Output of a DFT surrogate for real and hypothetical materials (not simulated directly)

ML-r²SCAN run on Sc3Ru3Ge2Si (P-62m) finished: reflectance (dip in reflectance) = 45.0 %
ML-r²SCAN run on LaNi2Ge2 (P4/nmm, #129) finished: reflectance (dip in reflectance) = 36.5 %
ML-r²SCAN run on ScZn2Si (Amm2) finished: reflectance (dip in reflectance) = 52.6 %
ML-r²SCAN run on Sr3Cu2Ag (P-3m1, #164) finished: reflectance (dip in reflectance) = 37.9 %
ML-r²SCAN run on InPdCu6 (P4/mmm, #123) finished: reflectance (dip in reflectance) = 51.4 %
ML-r²SCAN run on KBa2As (P-3m1, #164) finished: reflectance (dip in reflectance) = 19.2 %
ML-r²SCAN run on Gd3Pd6Sb5 (Pmmn, #59) finished: reflectance (dip in reflectance) = 39.6 %
ML-r²SCAN run on Nb4SnC2Se (P-6m2) finished: reflectance (dip in reflectance) = 41.1 %
ML-r²SCAN run on Sr2GaGe (P2_1/m, #11) finished: reflectance (dip in reflectance) = 37.9 %
ML-r²SCAN run on Zr4TiCu5 (P4/mmm, #123) finished: reflectance (dip in reflectance) = 39.6 %
ML-r²SCAN run on SrCuAs2 (Cmcm, #63) finished: reflectance (dip in reflectance) = 34.7 %
ML-r²SCAN run on Al3Ga10Co9Ge9C8 (P31m, #157) finished: reflectance (dip in reflectance) = 39.9 %